Estimated by a model fitted to DFT

ML-predicted r2SCAN+rVV10 run on face-centered cubic Au (110)/tetragonal MnIr (110) interface finished: work of separation = 3.26 J m⁻²
ML-predicted r2SCAN+rVV10 run on cubic TaN (100)/B2 YbIn (110) interface finished: work of separation = 2.01 J m⁻²